# Properties predicted by machine learning for real and hypothetical materials (not first-principles results)

crystal	symmetry	method	remark	result
BaReH9	P63/mmc, No. 194	ML-r2SCAN meta-GGA	-	hole effective mass 1.28 m0
amorphous Ga–Se (20 at.% Ga and 80 at.% Se)	-	ML-HSE06 hybrid DFT	a learned potential made the glass	predicted bandgap energy with band tails omitted 1.84 eV
ScMnAl7Ir3	I4/mmm, No. 139	ML-r2SCAN meta-GGA	-	ω_p 3.25 eV
AuZrMnRu	Pmmm, No. 47	ML-r2SCAN meta-GGA	-	ω_p 4.11 eV
amorphous Zn62Ge33Ga5 oxide	-	ML-r2SCAN+rVV10	a learned potential made the glass	density 5.08 g/cm3
Ca3Mg	P63/mmc, No. 194	ML-r2SCAN meta-GGA	-	shear modulus G 9.4 GPa
CaWO4(001) covered by Sn(100)	-	ML-r2SCAN+rVV10	this method failed a lab check	ideal work of separation 0.32 J m-2
Ni2HfTaO6	P21/m, No. 11	ML-HSE06 hybrid DFT	-	optical permittivity ε_opt 5.20
ZnSe/In0.3125Ga0.6875As0.0625P0.9375 interface, pseudomorphic on CdS0.5Te0.5(110)	-	ML-HSE06+SOC	this method failed a lab check	barrier height for holes going from ZnSe to In0.3125Ga0.6875As0.0625P0.9375 -0.54 eV
film of rhombohedral IrF3(01-12) on tetragonal CuAlS2(101)	-	ML-r2SCAN+rVV10	this method failed a lab check	ideal work of separation 1.82 J m-2
amorphous Ge0.1As0.27Te0.63	-	ML-r2SCAN+rVV10	a learned potential made the glass	density 5.36 g/cm3
CuMoRh2	P321	ML-DFT (PBEsol)	-	intrinsic resistivity at 300 K 20.4 uOhm cm
Hf2Mo3Si(10-11)	P63/mmc, No. 194	ML-r2SCAN meta-GGA	-	surface energy γ 2.60 J m-2
skutterudite CoSb3(110)/hexagonal ZnO(10-10) interface	-	ML-r2SCAN+rVV10 with HSE06 band edges	-	barrier height for holes going from CoSb3 to ZnO 2.37 eV
Na2CdTeS	P3m1	ML-HSE06 hybrid DFT	-	predicted energy gap 1.75 eV
HgBe3O4	P21	ML-r2SCAN+rVV10	-	predicted energy gap 1.92 eV